- Ba3Mn2TiO9 (P63/mmc): ML-r2SCAN+U shifted to the HSE06 gap photon energy at which the direct absorption coefficient reaches 1 μm⁻¹ 3.63 eV
- Ce2IBr5 (Pm): ML-r2SCAN+U shifted to the HSE06 gap photon energy at which the direct absorption coefficient reaches 1 μm⁻¹ 4.13 eV
- GaPaCl₆ (C2/m): ML-r2SCAN+rVV10 shifted to the HSE06 gap photon energy at which the direct absorption coefficient reaches 1 μm⁻¹ 3.05 eV
- C10H12Zr2O16 (P21/c): ML-r2SCAN+rVV10 shifted to the HSE06 gap photon energy at which the direct absorption coefficient reaches 1 μm⁻¹ 5.67 eV